Na2BiO4 (Cmcm) by ML-r2SCAN shifted to the HSE06 gap => linear absorption coefficient (direct transitions, 589 nm) 0.1 per μm
orthorhombic Ta4Cu3Si (#25) by ML-r2SCAN (remark: probably metallic, and in good metals electrons carry most of the heat) => minimum lattice thermal conductivity κ_min 0.96 W/mK
hexagonal Hf7Mg9Ti3Ga7Pt23 (#194) by ML-r2SCAN => B 166 GPa
Y10Ge3Bi3 (P-62m) by ML-r2SCAN => ε_2 at 3 eV excluding the intraband (Drude) term 12.6
amorphous AgSb (atomic ratio Ag:Sb = 16:84) by ML-r2SCAN+rVV10 (remark: a learned potential made the glass) => average bond length 2.914 Å
trigonal Rb3SnF7 (#147) by ML-r2SCAN => estimated min. direct gap (incl. SOC) 5.84 eV
tetragonal LaNiRuP2 (#119) by ML-r2SCAN => Pugh's ductility index (B/G) 2.71
orthorhombic CaAg3Si2 (#74) by ML-r2SCAN => lowest bulk plasmon energy 12.4 eV